Estimates, from a fitted model

ML-estimated high-frequency dielectric constant:
SmEuO3 = 4.28
KMnSe2O8 [P-3, No. 147] = 3.07
Cd4MnO6 = 5.5
CrTiO3 = 6.1
Ga0.9Si0.1C = 7.3
Pr2CuS4 = 7.8
Sr2Mg2In12O22 = 3.89
BaSr2Cl2O2 = 3.22
PBr3F2 = 3.07
PtBr4 = 5.8
Mn2Gd2O7 [Fd-3m, No. 227] = 6.3
Ta2Ni3I6Cl10 = 4.60
Nd6Gd2Hf3CuS19 = 7.8
Zn0.3Cd0.7As2 = 11.1
Ba3MnTe3Se = 6.0
GeFe4S8 = 10.8
TlCrSiS4 = 6.6
In2FeO4 [Fd-3m, No. 227] = 4.14
ReBr3 = 5.1
Co2MoP12 = 19.1
TmBr3 = 3.41
Co2O3 = 8.2
Pb3MgV2O9 = 4.93
YFeAsO [P4/nmm, No. 129] = 12.1
Ge0.9595Se0.0505Te = 38.0
BAs0.8Sb0.2 = 9.2
Y5AgS8 = 6.0
K0.92Rb0.08CoF3 = 2.14
Rh0.5025Mg0.1675Se2 = 13.2
Bi2Mo4O15 = 5.1
PdBr3 = 6.9
ZnCl [F-43m, No. 216] = 3.56